formula, theory, remark, conduction band offset of the second layer with respect to the first layer [eV]
"interface of bismuth scandate with K0.5Na0.5NbO3, strained to NdScO3 (001)", an ML model of a dielectric-dependent hybrid + SOC, this method failed a lab check, -1.13
β-Tl0.25In1.75O3/β-Al1.25Ga0.75O3 on β-AlGaO3(010), an ML model of a dielectric-dependent hybrid + SOC, this method failed a lab check, 2.83
"interface of K0.5Ag0.5TaO3 with PbHf0.5Ti0.5O3, strained to SrZr0.25Sn0.75O3 (001)", an ML model of a dielectric-dependent hybrid + SOC, this method failed a lab check, 0.37
β-Ga2O3/β-Al0.75In0.5Ga0.75O3 on β-Al0.5Ga1.5O3(010), an ML model of a dielectric-dependent hybrid + SOC, this method failed a lab check, -0.10
SrSn0.5Ti0.5O3/LaSc0.25Lu0.75O3 on YAl0.25Lu0.75O3(001), an ML model of a dielectric-dependent hybrid + SOC, this method failed a lab check, 2.05
KTaO3/Ba0.5Sr0.5TiO3 on NaNbO3(001), an ML model of a dielectric-dependent hybrid + SOC, this method failed a lab check, 0.00
"interface of potassium niobate with KNb0.75Sb0.25O3, strained to KNb0.75Sb0.25O3 (001)", an ML model of a dielectric-dependent hybrid + SOC, this method failed a lab check, 0.10
β-Al0.25Ga1.75O3/β-Lu2Se3 on β-Al1.25Ga0.75O3(−201), an ML model of a dielectric-dependent hybrid + SOC, this method failed a lab check, -0.09
"interface of Ba0.5Sr0.5Hf0.25Sn0.75O3 with calcium stannate, strained to KSbO3 (001)", an ML model of a dielectric-dependent hybrid + SOC, this method failed a lab check, -0.44
"interface of potassium niobate with NaTa0.5Sb0.5O3, strained to LaAl0.75Sc0.25O3 (001)", an ML model of a dielectric-dependent hybrid + SOC, this method failed a lab check, 1.86
"interface of potassium metaantimonate with PbZr0.5Ge0.5O3, strained to SrTiO3 (001)", an ML model of a dielectric-dependent hybrid + SOC, this method failed a lab check, 3.03
"interface of β-Al0.5In0.5GaO3 with β-(Sc0.375Ga0.625)2O3, strained to β-Al0.5Ga1.5O3 (001)", an ML model of a dielectric-dependent hybrid + SOC, this method failed a lab check, 0.85